Wherever a method is named below, the value is a machine-learned estimate of what it would give, not a calculation or measurement. Some random noise has been added.

Here the pair binding energy (neutral charge states, negative if unbound) for a pair of adjacent defects in monolayer WS2 comprising Mg at a site normally held by W and the Bi_W substitutional defect is given by surrogate HSE06 as 1.34 eV.
If you need the neutral-state binding energy for the Nb-on-Zr substitution with Ti at an interstitial site as its nearest neighbour in ZrSiO4, surrogate HSE06 gives 1.0 eV.
The surrogate HSE06 neutral complex binding energy for Ga occupying one Cu site and the C_i defect in adjacent positions in the cuprite Cu2O lattice is 1.1 eV.
Evaluating the defect-pair binding energy (all species neutral, positive for attraction) for substitutional Ba on the Sc site and the Ti_Sc substitutional defect on neighbouring sites in bixbyite Sc2O3 with surrogate HSE06 gives about 5.25 eV.
The defect-pair binding energy (all species neutral, positive for attraction) for fluorite CaF2 with the Cl_F substitutional defect sitting right next to Al at an interstitial site, according to surrogate HSE06, is about -0.48 eV.
Method: surrogate HSE06; property: binding energy (neutral pair relative to its separate neutral parts, positive if bound); structure: WS2 (P63/mmc) containing the Fe_i defect and a single Cl atom replacing S as nearest neighbours; value: about 0.37 eV.
Based on surrogate HSE06, the neutral binding energy (referenced to the two isolated neutral defects, positive if pairing is favoured) for a single N interstitial in the first coordination shell of Ge occupying one Mg site in MgO is estimated at about 4.24 eV.
Surrogate HSE06 pair binding energy (neutral charge states, negative if unbound) for the first-neighbour pair formed by the As_Ti substitutional defect and Cu at an interstitial site in TiO2 (P42/mnm): 0.3 eV.
Based on surrogate HSE06, the pair binding strength (energy by which the neutral pair lies below its separate neutral constituents) for a defect pair in 4H-SiC with Br substituting for C next to B on the Si sublattice is estimated at about 4.7 eV.
For a system consisting of interstitial H as a nearest neighbour of a single Zr interstitial in C, the surrogate HSE06 neutral binding energy (referenced to the two isolated neutral defects, positive if pairing is favoured) is 5.3 eV.
For reference, the surrogate HSE06 defect-pair binding energy for a single C atom replacing O next to a single Ta interstitial in Ga2O3 (remark: all defects neutral) is about 3.85 eV.
Result for the Bi-on-B substitution and a single Ru atom replacing B in adjacent positions in the cubic BN lattice, surrogate HSE06 level, binding energy (cost of moving the two defects far apart, all species neutral): 0.04 eV.
Estimated pair binding energy for an extra Na atom between lattice sites and the Ag-on-Cu substitution on neighbouring sites in cuprite Cu2O (remark: all defects neutral) (surrogate HSE06): 0.8 eV.
The surrogate HSE06 result for the neutral binding energy (referenced to the two isolated neutral defects, positive if pairing is favoured) of the first-neighbour pair formed by a single Ca vacancy and Na occupying one Ca site in fluorite CaF2 is -0.1 eV.
With surrogate HSE06, the defect-pair binding energy for TiO2 (I41/amd) with the Sc interstitial sitting right next to one Mo atom in an interstitial position (remark: all defects neutral) is 0.4 eV.
Within the surrogate HSE06 approximation, the neutral-pair binding energy for the nearest-neighbour pair of a single Hf interstitial and the Mg-on-B substitution in bulk hexagonal BN takes the value about 6.3 eV.
Our surrogate HSE06 estimate of the binding energy (drop in energy from two distant neutral defects to one neutral pair) for one F atom in place of a host Te atom in the first coordination shell of one Fe atom in place of a host Cd atom in CdTe (F-43m) is about 0.3 eV.
